Estimates, from a fitted model

Columns: ML-estimated static dielectric constant; ML-estimated room-temperature thermal conductivity [W/(m K)]; ML-estimated shear modulus [GPa]; ML-estimated bulk modulus K [GPa]
YPrO3 is 23.2, 2.38, 70, 149
Mg0.97Fe0.03O is 10.4, 20.5, 124, 166
SrCuSiNa2O5 is 8.7, 2.38, 35.7, 75
HgBa2Ge2O7 is 10.1, 1.69, 30.4, 77
AgTi2Ta3O12 is 58, 2.05, 68, 175
Fe2Zn3Te6O18 is 14.0, 1.72, 28.4, 56
K0.1Rb0.9Cl is 4.94, 1.66, 7.7, 16.8
Sr3LaV3O12 is 11.0, 1.91, 35.9, 76
CaCo0.92Nd0.0096Al0.1504Si1.92O6 is 8.4, 3.87, 67, 121
BaMg3ZrF12 is 8.1, 2.15, 39.5, 72
Sr3Al2N4 is 17.4, 2.70, 53, 101
Na5O16Te4Y is 12.3, 1.97, 44.9, 84
PdBr1.6Cl0.4 is 6.3, 2.39, 7.3, 15.8
Sr2HLaSn4O12 is 17.4, 2.26, 74, 154
Ga2CoTe4 is 14.0, 2.87, 20.0, 36.8
SiV4S8 is 12.6, 2.15, 45.0, 85
Eu3Co2Sb3O14 is 14.5, 3.64, 69, 155
PrSr4B3O10 is 11.1, 1.41, 37.8, 84
Sr2ZnSn2O7 is 14.7, 2.34, 58, 136
Cd0.4Pb0.6F2 (Fm-3m) is 20.4, 1.07, 25.3, 69
Ba5V6PtTi3O27 is 15.9, 1.82, 34.2, 75
Ge3Ho4O12 is 10.5, 3.93, 55, 131
N4O7 is 4.41, 2.36, 5.8, 7.8
trigonal ReCaSmO6 (No. 147) is 18.4, 2.77, 48.6, 106